Mn4O(PO4)2 in P-1 by ML-r²SCAN and HSE06 -> integrated IR intensity (strongest peak) 1222 km/mol
SrAl3 in P63/mmc by ML-r²SCAN -> mass per unit volume 3.05 g/cc
IrTcTi(PO4)3 in C2/m by ML-r²SCAN -> E_coh 5.67 eV per atom
Cs3Y2BiO6 in C2/m by ML-r²SCAN shifted to the HSE06 gap+SOC -> real refractive index (589 nm) 2.13
CsCd(OCN)3 in P1 by ML-r²SCAN shifted to the HSE06 gap -> maximum theoretical PV efficiency for a 0.5-micrometer-thick absorber (direct absorption only) 0.0 %
Hf4Ni3P8 in P-4m2 by ML-r²SCAN -> absorptive part of the interband relative permittivity at 0.75 eV 47.2
Nb2CrPtN in P4/mmm by ML-r²SCAN -> predicted electronic band gap Eg with SOC included 0.00 eV
YIrI6 in C2 by ML-r²SCAN+rVV10 -> volume 38.4 A^3/atom
Ca2CrAsO6 in P21 by ML-r²SCAN+U -> energy separation to the next conduction band of the same spin 0.19 eV
RbAs4N5 in P21/c by ML-r²SCAN -> electron effective mass mn* (density of states) 2.02 m_0
MgNi7O16 in P-1 by ML-r²SCAN+U+rVV10 -> width of the largest phonon bandgap 37 cm^-1
Ca5Zn4Ga in P4/mmm by ML-r²SCAN -> solar-weighted absorptance of an optically thick sample 30.2 %